Surrogate-model predictions

At the surrogate r²SCAN+rVV10 level, YB-ended YB2(11−21) (aluminium diboride structure) with an Ir(111) overlayer (remark: this method has passed no lab check, and failed one on pairs that react) shows a work of separation of 4.56 J/m².
At the surrogate r²SCAN+rVV10 level, Pb(111) on RbYS2(10-14) (remark: this method failed a lab check: work of separation) shows a work of separation of 0.4 J/m².